Mg2CoTe3 (space group P63/mmc), (10-12) slab
functional: ML-r²SCAN+rVV10
work function: 4.76 eV

V4Si2N (space group Pbam), (1 3 0) slab
functional: ML-DFT (r2SCAN)
work function: 4.25 eV

Zn13Os4 (space group C2/m), (7 1 -2) slab
functional: ML-DFT (r2SCAN)
work function: 4.54 eV

Ge2Rh (space group Cmcm), (1 3 1) slab
functional: ML-DFT (r2SCAN)
work function: 4.64 eV

ZnNiBa (space group Pnma), (1 1 1) slab
functional: ML-DFT (r2SCAN)
work function: 2.23 eV

Ca3CuZn2Mn3 (space group Cmcm), (130) surface
functional: ML-DFT-LDA
work function: 3.35 eV

Rh2BiTe (space group P-6m2), (11-21) surface
functional: ML-r²SCAN+rVV10
work function: 4.50 eV

Rh2NiFe3 (space group Cmmm), (1 1 0) slab
functional: ML-DFT (r2SCAN)
work function: 4.29 eV

PZn (space group P4/mmm), (100) surface
functional: ML-DFT (PBEsol)
work function: 4.65 eV

IrOsSc2 (space group Fm-3m), (3 1 1) slab
functional: ML-DFT (r2SCAN)
work function: 3.58 eV

PdCu2Si (space group Pnma), (0 0 1) slab
functional: ML-DFT (r2SCAN)
work function: 4.68 eV

CuRh9Fe2 (space group P4/mmm), (1 1 1) slab
functional: ML-DFT (r2SCAN)
work function: 4.75 eV

AuTl2Al3Ba2 (space group Pbcm), (1 0 0) slab
functional: ML-DFT (r2SCAN)
work function: 3.19 eV

Fe2GeSi2 (space group P-3m1), (0001) slab
functional: ML-DFT (r2SCAN)
work function: 4.93 eV

InPtPr (space group Pnma), (2 1 0) slab
functional: ML-DFT (r2SCAN)
work function: 3.52 eV

ErSb (space group Fm-3m), (100) surface
functional: ML-r²SCAN+rVV10
work function: 4.18 eV